Machine-learning estimates, not calculations

According to ML-estimated r2SCAN+rVV10, I4₁/amd Mg₂NF(001) covered by Pmmn Cu₃Al(001) (remark: this method failed a lab check: work of separation) has an ideal work of separation (W_sep) of 1.31 J/m^2.